Properties predicted by machine learning

hexagonal Zr(10-10)/cubic Mg2Ge(111) by ML-r²SCAN+rVV10 with HSE06 band edges (remark: this method failed a lab check) → n-type barrier height 0.02 eV
cubic YSe(100)/hexagonal InGaO3(11-20) by ML-r²SCAN+rVV10 with HSE06 band edges (remark: this method failed a lab check) → n-type barrier height -0.32 eV
trigonal NiTe2(0001)/GaSe(0001) [P6_3/mmc] by ML-r²SCAN+rVV10 with HSE06 band edges (remark: this method failed a lab check) → n-type barrier height 0.92 eV
tetragonal MnAl(201)/trigonal La2O3(0001) by ML-r²SCAN+rVV10 with HSE06 band edges (remark: this method failed a lab check) → n-type barrier height 1.42 eV
P42/mnm CrO2(101) on P-3m1 BaMg2Sb2(0001) by ML-r²SCAN+rVV10 with HSE06 band edges (remark: this method failed a lab check) → n-type barrier height 1.18 eV
hexagonal Ti(0001)/orthorhombic Ba2ZnBi2(011) by ML-r²SCAN+rVV10 with HSE06 band edges (remark: this method failed a lab check) → n-type barrier height 0.12 eV
Pm-3m LuPd(111) on P-3m1 CaMg2Bi2(0001) by ML-r²SCAN+rVV10 with HSE06 band edges (remark: this method failed a lab check) → n-type barrier height 0.61 eV
fcc Al(110)/monoclinic SrBi2O4(100) by ML-r²SCAN+rVV10 with HSE06 band edges (remark: this method failed a lab check) → n-type barrier height 0.53 eV